Task: estimate the ML-DFT-r2SCAN result for Pd₃Pt₂ [Ibam].
Answer: bare plasma frequency ω_pl 6.05 eV

Task: estimate the ML-DFT-r2SCAN result for Y₅TeO₄ [I4/m].
Answer: resistivity ρ at 300 K 70 micro-ohm cm

Q: What does ML-r2SCAN+rVV10 give for Tl₂U₂Se₅ [Cmce]?
A: The hole effective mass is 3.22 m_0.

Q: What does ML-DFT-r2SCAN give for (SiO₂)₀.₆₇₅(La₂O₃)₀.₂₇₄(MgO)₀.₀₅₁ glass (remark: a learned potential made the glass)?
A: The formation energy is -3.31 eV/atom.

Task: estimate the ML-DFT-HSE06 result for Ba₄CaMoO₈ [Cmmm].
Answer: estimated E_g 3.24 eV

Task: estimate the ML-DFT-r2SCAN result for Ca8AuZn2 [C2/m].
Answer: bare plasma frequency ω_pl 2.63 eV

Q: What does an ML model of a dielectric-dependent hybrid with spin–orbit coupling give for the interface of SrTiO₃ with KTa₀.₇₅Nb₀.₂₅O₃, (001) orientation, at the in-plane lattice constant of CaZrO₃ (remark: this method failed a lab check)?
A: The conduction band offset ΔE_c (positive if lower in the first layer) is -0.25 eV.

Task: estimate the ML-DFT-HSE06 result for substitutional aluminum on the magnesium site (AlMg) in MgSiAsP [Cc] (remark: further charges may be stable).
Answer: (+/0) charge transition level above the VBM 1.84 eV

Task: estimate the ML-r2SCAN with hybrid band edges result for a-Y₀.₈Zr₀.₂O₁.₆ on top of 4H-SiC (remark: a learned potential made the glass; this method failed a lab check).
Answer: CBO (insulator relative to the semiconductor) 0.07 eV

Q: What does ML-DFT-r2SCAN give for Li₂ZnMgS₄ [I4̄]?
A: The formation energy is -1.12 eV/atom.

Task: estimate the ML-DD-r2SCANH with spin-orbit coupling result for Ca3SnSe4 [Cmmm].
Answer: estimated E_g 2.53 eV

Task: estimate the ML-r2SCAN, averaged at 300 K, over all directions result for KNbO(OH)₄ [P4/m].
Answer: mean hole effective mass m_h* 6.5 m_0